Estimated by a model fitted to DFT

ML-r2SCAN+rVV10 gives the orthorhombic Nb₂C (100)/W (100) [Pm3̄n] interface a work of separation (WoS) of 5.8 J/m².
ML-r2SCAN+rVV10 gives P63/mmc Ti3SiC2(0001) on Pm-3m Ni3Si(111) a work of separation (WoS) of 4.7 J/m².
ML-r2SCAN+rVV10 predicts that the tetragonal Ti₅Si₄ (100)/rhombohedral NaErS₂ (0001) interface (remark: this method failed a lab check: work of separation) has a work of separation (WoS) of 1.2 J/m².
ML-r2SCAN+rVV10 gives the cubic PrH₂ (111)/trigonal MgCl₂ (0001) interface (remark: this method failed a lab check: work of separation) a work of separation (WoS) of 0.2 J/m².
ML-r2SCAN+rVV10 predicts that the cubic ZrMo₂ (111)/tetragonal CuAlS₂ (103) interface (remark: this method failed a lab check: work of separation) has a work of separation (WoS) of 3 J/m².
ML-r2SCAN+rVV10 predicts that P63/mmc Re(10-11) on P63/mmc Ta2AlC(0001) has a work of separation (WoS) of 6.4 J/m².
ML-r2SCAN+rVV10 gives the tetragonal MoO₂ (100)/tetragonal YB₄ (110) interface a work of separation (WoS) of 2.5 J/m².
ML-r2SCAN+rVV10 predicts that a film of Ce (111) on SrO (110) (remark: this method failed a lab check: a work of adhesion's change between two substrates) has an interfacial cleavage energy of 1.8 J/m².